Machine-learning estimates for possibly hypothetical materials:

ML-r2SCAN+rVV10 run on ZnSiN2(010) deposited on SrN2O6(110) (remark: this method failed a lab check) finished: work of separation W_sep = 0.6 J m-2
ML-r2SCAN+rVV10 run on Pnma Ni2Ge(101) on I-42d CuPN2(100) (remark: this method failed a lab check) finished: work of separation W_sep = 2.5 J m-2
ML-r2SCAN+rVV10 run on NbSe2(0001) deposited on Nb3Se4(10-10) (remark: this method failed a lab check) finished: work of separation W_sep = 1.1 J m-2
ML-r2SCAN+rVV10 run on Ni(110) deposited on AlAs(100) (remark: this method failed a lab check) finished: work of separation W_sep = 3.1 J m-2
ML-r2SCAN+rVV10 run on WSi2(001) deposited on CuTe(001) (remark: this method failed a lab check) finished: work of separation W_sep = 0.7 J m-2
ML-r2SCAN+rVV10 run on Pt2Si(100) deposited on cubic La(111), coincidence cell 3 (remark: this method failed a lab check) finished: work of separation W_sep = 3.5 J m-2
ML-r2SCAN+rVV10 run on Na3P(0001) deposited on AlP(110) (remark: this method failed a lab check) finished: work of separation W_sep = 0.6 J m-2
ML-r2SCAN+rVV10 run on trigonal Pr2O3(0001) deposited on Ta(110) (remark: this method failed a lab check) finished: work of separation W_sep = 2.3 J m-2
ML-r2SCAN+rVV10 run on P21/m MoTe2(001) on Pm-3m CsAu(110) (remark: this method failed a lab check) finished: work of separation W_sep = 0.4 J m-2
ML-r2SCAN+rVV10 run on Pnma CaMnO3(001) on I-42d CuGaS2(101) (remark: this method failed a lab check) finished: work of separation W_sep = 1.1 J m-2
ML-r2SCAN+rVV10 run on I41md NbAs(001) on Fm-3m HfO2(110) (remark: this method failed a lab check) finished: work of separation W_sep = 2.3 J m-2
ML-r2SCAN+rVV10 run on MgO(100) deposited on AlP(110) (remark: this method failed a lab check) finished: work of separation W_sep = 0.6 J m-2
ML-r2SCAN+rVV10 run on P63/mmc AuSn(10-10) on P4/nmm CaHBr(001) (remark: this method failed a lab check) finished: work of separation W_sep = 0.2 J m-2
ML-r2SCAN+rVV10 run on R-3 ZnPdF6(01-12) on F-43m GaAs(111)A, fit 3 (remark: this method failed a lab check) finished: work of separation W_sep = 1.9 J m-2
ML-r2SCAN+rVV10 run on P-43m Cu3NbSe4(110) on Pnma SrCO3(001) (remark: this method failed a lab check) finished: work of separation W_sep = 0.7 J m-2
ML-r2SCAN+rVV10 run on NdCd(110) deposited on NaTmS2(10-14) (remark: this method failed a lab check) finished: work of separation W_sep = 0.9 J m-2
ML-r2SCAN+rVV10 run on LiZnN(110) deposited on Ca2Si(001) (remark: this method failed a lab check) finished: work of separation W_sep = 1.5 J m-2
ML-r2SCAN+rVV10 run on hexagonal BN(0001) deposited on RuO2(101) (remark: this method failed a lab check) finished: work of separation W_sep = 0.4 J m-2
ML-r2SCAN+rVV10 run on CuAlSe2(101) deposited on ScPtSb(110) (remark: this method failed a lab check) finished: work of separation W_sep = 1.1 J m-2
ML-r2SCAN+rVV10 run on TiO(20-1) deposited on Cu2ZnGeSe4(001) (remark: this method failed a lab check) finished: work of separation W_sep = 1.8 J m-2
ML-r2SCAN+rVV10 run on Fm-3m CsH(100) on Ima2 Sr2In2O5(100) (remark: this method failed a lab check) finished: work of separation W_sep = 1.4 J m-2
ML-r2SCAN+rVV10 run on Pt3Si(11-1) deposited on Li2S(111) (remark: this method failed a lab check) finished: work of separation W_sep = 0.9 J m-2
ML-r2SCAN+rVV10 run on R-3 CaPtF6(01-12) on Fm-3m Cu(100), fit 2 (remark: this method failed a lab check) finished: work of separation W_sep = 1.0 J m-2
ML-r2SCAN+rVV10 run on LaGaO3(100) deposited on Cu2O(110) (remark: this method failed a lab check) finished: work of separation W_sep = 1.5 J m-2
ML-r2SCAN+rVV10 run on Pt(111) deposited on AgGaS2(110) (remark: this method failed a lab check) finished: work of separation W_sep = 1.8 J m-2
ML-r2SCAN+rVV10 run on P63/mmc MoSe2(0001) on Pm-3m SmRh(100), fit 3 (remark: this method failed a lab check) finished: work of separation W_sep = 1.6 J m-2
ML-r2SCAN+rVV10 run on CrSb(0001) deposited on trigonal GeO2(10-11) (remark: this method failed a lab check) finished: work of separation W_sep = 2.4 J m-2
ML-r2SCAN+rVV10 run on BaCO3(100) deposited on CsICl2(12-32) (remark: this method failed a lab check) finished: work of separation W_sep = 0.4 J m-2
ML-r2SCAN+rVV10 run on Nd2O3(01-11) deposited on Ag2ZnSnS4(001) (remark: this method failed a lab check) finished: work of separation W_sep = 0.7 J m-2
ML-r2SCAN+rVV10 run on P63/mmc WS2(0001) on Pnma LaInO3(100) (remark: this method failed a lab check) finished: work of separation W_sep = 0.4 J m-2
ML-r2SCAN+rVV10 run on trigonal GeO2(10-11) deposited on CuInSe2(110) (remark: this method failed a lab check) finished: work of separation W_sep = 1.0 J m-2
ML-r2SCAN+rVV10 run on P63/mmc Re(0001) on Pnma BaCl2(100) (remark: this method failed a lab check) finished: work of separation W_sep = 0.7 J m-2